Estimates, from a fitted model

For each compound: ML-estimated band gap energy [eV]; ML-estimated average volume per atom [Å³]; ML-estimated Debye temperature [kelvins]; ML-estimated heat of formation [eV/atom]; ML-estimated bulk modulus [GPa]
ScAgS$_2$, 2.07 19.86 264 -1.4 69
BaAg2GeTeO3, 1.75 19.29 214 -1.5 54
CaHOF, 7.60 12.14 405 -2.8 42.9
Rb$_{0.32}$Cs$_{0.68}$PbI$_3$, 1.92 45.1 101 -1.1 11.6
O$_{0.71}$TePb$_{0.29}$, 1.34 22.6 176 -0.70 37.2
MgGa$_{1.7}$Al$_{0.3}$Se$_4$, 2.97 24.8 243 -1.0 42.7
SiSnS$_3$, 2.56 24.0 225 -0.68 20.5
NiPbSeF, 1.01 17.85 192 -1.1 65
Pnma SnCl1.54Br0.46, 3.64 27.5 159 -1.1 25.3
Cs$_2$Cd$_{0.85}$Mg$_{0.15}$Si$_3$Se$_8$, 2.79 30.6 160 -0.9 18.8
SrNb$_2$S$_4$F$_4$, 1.99 18.69 284 -2.4 41.6
H$_3$NdN$_{18}$, 4.53 12.70 284 0.30 19.8
Rb2Fe0.6S8Pd0.4, 1.49 26.5 193 -0.62 16.5
Sr$_2$SmSbO$_6$, 4.01 14.44 446 -3.0 139
Cr$_{0.04}$CuBi$_{0.96}$SO (#129), 1.08 16.20 272 -0.77 88
In$_2$Ag$_2$Bi$_2$Se$_3$Cl$_8$ (#190), 1.98 26.0 168 -0.9 30.2
Na$_4$TiW$_4$O$_{16}$, 3.47 13.88 320 -2.4 57
Ca$_2$GeS$_4$, 2.96 24.7 313 -1.6 44.4
Ag$_2$PdSe$_3$, 0.58 21.4 168 -0.17 55
Sr$_3$Se$_{0.552}$S$_{0.368}$O$_{0.06}$Sb, 1.46 32.9 231 -1.5 38.8
Cs2ZrAg1.94Li0.06Te4, 1.83 35.8 134 -0.9 18.3
As$_2$O$_{0.03}$Se$_{2.97}$, 1.89 25.9 178 -0.17 18.2
GaSb0.4As0.6, 0.80 24.9 305 -0.32 67
Ga$_2$SiNF$_7$, 6.70 12.35 388 -2.8 53